These calculated values have been blurred a little, so none is exact

formula, symmetry, system, method, remark, result
monoclinic HfO2, -, substitutional nitrogen on the oxygen site adjacent to an oxygen vacancy defect (N_{O}–Vac_{O}), approximate DFT-HSE06, -, binding energy E_b (positive if bound) for (N_{O}–Vac_{O})^••• from N_{O}^• + Vac_{O}^•• 0.38 eV
HfZrO4, "Pc, #7", "substitutional fluorine on the oxygen site adjacent to substitutional titanium on the hafnium site (F_{O}–Ti_{Hf}), compositionally ordered alloy", approximate DFT-HSE06, -, (0/−) CTL below the CBM 0.42 eV
zinc-blende SiC, -, substitutional oxygen on the carbon site adjacent to a carbon vacancy defect (O_{C}–Vac_{C}), approximate DFT-HSE06, -, (+/0) CTL above the VBM 1.89 eV
low quartz (SiO2), -, substitutional arsenic on the silicon site adjacent to substitutional carbon on the silicon site (As_{Si}–C_{Si}), approximate DFT-HSE06, the host may rearrange around As_Si–C_Si(-1), binding energy E_b (positive if bound) for (As_{Si}–C_{Si})′ from As_{Si}′ + C_{Si}^× 1.71 eV
c-Si, -, substitutional gold impurity adjacent to a substitutional bismuth impurity (Au_{Si}–Bi_{Si}), approximate DFT-HSE06, -, (+/0) CTL below the CBM 1.08 eV
wurtzite GaN, -, substitutional lithium on the gallium site adjacent to substitutional tin on the gallium site (Li_{Ga}–Sn_{Ga}), approximate DFT-HSE06, -, binding energy E_b (positive if bound) for (Li_{Ga}–Sn_{Ga})′ from Li_{Ga}′′ + Sn_{Ga}^• 1.53 eV
baddeleyite (ZrO2), -, substitutional scandium on the zirconium site adjacent to an interstitial fluorine atom (Sc_{Zr}–F_{i}), approximate DFT-HSE06, Sc_Zr–F_i can rearrange into a lower defect; F_i can rearrange into a lower defect, "binding energy E_b (positive if bound) for n-type limit, E_F = E_c -0.12 eV"